ML estimates for known or invented materials

At the ML-r2SCAN+rVV10 level, the La<sub>2</sub>SiO<sub>5</sub>(−101)–Cu(001) interface (remark: this method failed a lab check) shows a work of separation of 0.99 J m⁻².
According to an ML model of a learned potential, amorphous Ge16Sb20Ga9Se55 has a dens. of 4.94 g/cm3.
At the ML-r2SCAN+rVV10 level, BiAlCdTe (space group R3m, rhombohedral) (temperature: 300) shows a lattice contribution to the thermal conductivity at room temperature (directional average, single isotope per element, r2SCAN + BTE) of 6.5 W m⁻¹ K⁻¹.
At the ML-r2SCAN level, InZn<sub>3</sub>Pd<sub>2</sub> (space group P6/mmm, hexagonal) shows an estimated band-gap energy of 0.00 eV.